# Machine-learning estimates for possibly hypothetical materials (not first-principles results)

crystal & method & remark & estimated optical band gap (Tauc) [eV] \\
\hline
a-In$_{2}$O$_{3}$-SiO$_{2}$-Ga$_{2}$O$_{3}$-GeO$_{2}$ (25 mol% In$_{2}$O$_{3}$, 18.6 mol% GeO$_{2}$ and 17.9 mol% Ga$_{2}$O$_{3}$, balance SiO$_{2}$) & ML-r2SCAN with HSE06's shift & a learned potential made the glass; this method failed a lab check & 3.4 \\